Values estimated by a neural network for known or invented materials

ML-RPBE run on NiPd3GeSn3(011) (Pm, no. 6) finished: CH3 adsorption energy (RPBE) = 0.73 eV